Machine-learning estimates, not calculations

ML-predicted HSE06 hybrid DFT run on cubic Sc2O3 (Ia-3), vacancy of Sc next to interstitial Cu (remark: shallow levels aren't counted) finished: (2+/0) transition level above the valence band = 1 eV
ML-HSE06 hybrid DFT run on polar orthorhombic HfO2 (Pca21, no. 29), (Lu_Hf + Mo_Hf) complex (remark: shallow levels aren't counted) finished: (1-/2-) double acceptor level above the valence band = 4.69 eV
ML-predicted HSE06 hybrid DFT run on Si2N2O (Cmc21), Ge on Si's site next to a vacancy of Si (remark: shallow levels aren't counted) finished: (0/2-) transition level above the valence band = 2.64 eV
ML-estimated HSE06 hybrid DFT run on diamond cubic Si, N interstitial defect neighboring a vanadium interstitial defect (remark: shallow levels aren't counted) finished: (1+/0) donor level above the valence band = 0.7 eV
surrogate HSE06 hybrid DFT run on beta-Ga2O3 (C2/m), Re on Ga's site next to Si on O's site (remark: shallow levels aren't counted) finished: (2+/1+) double donor level above the valence band = 2.57 eV
ML-predicted HSE06 hybrid DFT run on monoclinic indium gallium zinc oxide (InGaZnO4) (P2/m, no. 10), (Li_Zn + Zr_Ga) complex, alloy with ordered site occupancy (remark: shallow levels aren't counted) finished: (1+/0) donor level above the valence band = 0.22 eV
estimated HSE06 hybrid DFT run on β-Si3N4, (Hf_Si + Zr_Si) complex (remark: shallow levels aren't counted) finished: (1-/2-) double acceptor level above the valence band = 4.74 eV
ML-HSE06 hybrid DFT run on α-Al2O3 (R-3c), As on O's site next to interstitial H (remark: shallow levels aren't counted) finished: (2+/1+) double donor level above the valence band = 2.18 eV